Machine-learning estimates, not calculations

Calculations on a single F atom replacing O adjacent to one Sn atom in place of a host Si atom in HfSiO4 (I41/amd) with estimated HSE06 yield an energy gain upon F_O(-1) + Sn_Si(0) → F_O–Sn_Si(-1) of 2.16 eV.
With estimated HSE06, we obtain for a defect pair of vanadium in an interstitial position and manganese in an interstitial position in c-elemental silicon a pair binding energy for Mn$_\text{i}^{+1}$ + vanadium$_\text{i}^{+1}$ → (Mn$_\text{i}$-vanadium$_\text{i}$)$^{+2}$ (energy released on pairing) of 0.64 eV.
With estimated HSE06, we obtain for Si replacing a Zn atom paired with an extra, interstitial Co atom in InGaZnO4 (P2/m) (an ordered alloy) an energy lowering upon pairing, Si_Zn(+2) + Co_i(+2) → Si_Zn–Co_i(+4) of -1.36 eV.
Calculations on a V_Ge vacancy beside Zr on the Ge site in rutile GeO2 (P42/mnm) with ML-HSE06 yield a complex binding energy for total charge -4 of 0.73 eV.
Calculations on a nearest-neighbor pair of an extra, interstitial copper atom and tin substituting for silicon in 3C-SiC with surrogate HSE06 yield an association energy for Sn_Si(0) + Cu_i(+1) → Sn_Si–Cu_i(+1) of 0.11 eV.
Calculations on the Ba_Hf-Zr_Hf complex in ferroelectric orthorhombic HfO2 with surrogate HSE06 yield a binding energy (positive if they attract) (Ba_Hf(0) + Zr_Hf(0) → Ba_Hf–Zr_Hf(0)) of 0.08 eV.
Calculations on the first-neighbour pair formed by substitutional Zn on the Al site and interstitial Fe in α-Al2O3 with estimated HSE06 yield a binding energy in the neutral charge state of 4.76 eV.
With surrogate HSE06, we obtain for As on Te's site next to P on Te's site in zinc-blende ZnTe a binding energy for all-neutral constituents of 0.62 eV.
With ML-HSE06, we obtain for cadmium in place of one silicon atom next to interstitial potassium in alpha-quartz SiO2 a fixed-charge binding energy for Cd_Si(-2) + K_i(+1) → Cd_Si–K_i(-1) of 2.57 eV.
With estimated HSE06, we obtain for the C_B-Ga_B complex in cubic BN a binding energy with the Fermi level at the conduction band's bottom of 0.67 eV.
With estimated HSE06, we obtain for the P_Si-S_Si complex in SiGe, ordered as zinc blende (the real alloy is random) an energy lowering upon pairing, P_Si(+1) + S_Si(+2) → P_Si–S_Si(+3) of -0.55 eV.
With ML-HSE06, we obtain for a single Cu interstitial with Al substituting for Ga as its nearest neighbour in zinc-blende GaAs a binding energy (positive if they attract) (Al_Ga(0) + Cu_i(+1) → Al_Ga–Cu_i(+1)) of 0.07 eV.
With ML-HSE06, we obtain for the Fe_Be-Si_Be complex in α-BeO an energy lowering upon pairing, Fe_Be(-1) + Si_Be(0) → Fe_Be–Si_Be(-1) of 1.13 eV.
Calculations on the C_In-Ca_In complex in CuAu-type InGaAs2 (an ordered alloy) with ML-HSE06 yield a charge-conserving binding energy for C_In(+1) + Ca_In(-1) → C_In–Ca_In(0) of 0.59 eV.
Calculations on Al substituting for Zr paired with a V_O vacancy in HfZrO4 (Pc) (an ordered alloy) with ML-HSE06 yield an energy released by the reaction Al_Zr(-1) + v_O(+1) → Al_Zr–v_O(0) of 0.7 eV.
Calculations on a Sb_Sn substitution paired with Ti substituting for Sn in rutile SnO2 (P42/mnm) with ML-predicted HSE06 yield a reaction energy gain for Sb_Sn(+1) + Ti_Sn(0) → Sb_Sn–Ti_Sn(+1) of 0.08 eV.